Surrogate-model predictions for real and hypothetical materials (not calculations).

[ML-r2SCAN+rVV10 with HSE06 band edges] W(110) on Sc2O3(110) (bixbyite structure): electron barrier = 1.75 eV
[ML-DFT-r2SCAN] Zr2PdP in P2_1/m, Pd–Zr antisite pair, charge: 0: energy to exchange two nearby atoms = 3.19 eV